Compound & Symmetry & Case & Theory & Remark & Result \\
\hline
Hf7SnO15 & P21 & Li on Hf's site, in the growth that favours it most & ML-r²SCAN with HSE06 band edges & further charges may be stable & formation energy with the Fermi level at midgap 0.24 eV \\
MgS & F-43m & Pt on Mg's site, in the growth that favours it most & ML-r²SCAN with HSE06 band edges & further charges may be stable & formation energy with the Fermi level at midgap 2.14 eV \\
MgHg2ZnTe4 & I-4 & Sm on Zn's site, in the growth that favours it most & ML-r²SCAN+rVV10 with HSE06 band edges & further charges may be stable & formation energy with the Fermi level at midgap 1.33 eV \\
Ag2CdSiTe4 & I-42m & cadmium-site lithium, at the allowed chemical potentials that minimize its formation energy & ML-r²SCAN+rVV10 with HSE06 band edges & further charges may be stable & formation energy with the Fermi level at midgap 0.00 eV \\
Sc11Nb3O24 & P1 & niobium-site molybdenum & an ML model of the study of a defect (r²SCAN, against HSE06's band edges) & further charges may be stable & defect formation energy E_f (E_F at midgap, most favorable chemical potentials) -0.99 eV \\
BiSb3Se6 & Pmc21 & selenium vacancy defect, at the allowed chemical potentials that minimize its formation energy & ML-r²SCAN with HSE06 band edges & further charges may be stable & formation energy with the Fermi level at midgap 0.59 eV \\
PtSi64 & R-3m & Ga on Si's site, in the growth that favours it most & ML-r²SCAN with HSE06 band edges & further charges may be stable & formation energy with the Fermi level at midgap 0.38 eV \\
SnS2 (tin disulfide) & Fd-3m & bromine in an interstitial position & an ML model of the study of a defect (r²SCAN, against HSE06's band edges) & further charges may be stable & defect formation energy E_f (E_F at midgap, most favorable chemical potentials) 1.97 eV \\
Na3Ca3AlP4 & P63mc & Si on P's site & an ML model of the study of a defect (r²SCAN, against HSE06's band edges, with one trapped carrier's self-interaction removed) & further charges may be stable & defect formation energy E_f (E_F at midgap, most favorable chemical potentials) 1.02 eV \\
Cu2AlBSe4 & I-4 & aluminum vacancy defect, at the allowed chemical potentials that minimize its formation energy & ML-r²SCAN with HSE06 band edges & further charges may be stable & formation energy with the Fermi level at midgap 0.19 eV \\
KAcTe2 & R-3m & tellurium-site arsenic & an ML model of the study of a defect (r²SCAN+rVV10, against HSE06's band edges) & further charges may be stable & defect formation energy E_f (E_F at midgap, most favorable chemical potentials) 0.81 eV \\
CaMgTi2O6 & R3 & nickel in an interstitial position & an ML model of the study of a defect (r²SCAN, against HSE06's band edges) & further charges may be stable & defect formation energy E_f (E_F at midgap, most favorable chemical potentials) 0.45 eV \\
YBiO3 & C2/c & bismuth-site antimony, at the allowed chemical potentials that minimize its formation energy & ML-r²SCAN with HSE06 band edges & further charges may be stable & formation energy with the Fermi level at midgap 0.84 eV \\
Sc2S3 (scandium(III) sulfide) & Fddd & scandium-site strontium & an ML model of the study of a defect (r²SCAN, against HSE06's band edges) & further charges may be stable & defect formation energy E_f (E_F at midgap, most favorable chemical potentials) 1.40 eV \\
Pb5HfTi4O15 & Cmm2 & Mg on Pb's site, in the growth that favours it most & ML-r²SCAN with HSE06 band edges & further charges may be stable & formation energy with the Fermi level at midgap 1.11 eV \\
Ra2CeSi5BrN9 & P212121 & nitrogen-site oxygen, at the allowed chemical potentials that minimize its formation energy & ML-r²SCAN with HSE06 band edges & further charges may be stable & formation energy with the Fermi level at midgap -0.04 eV \\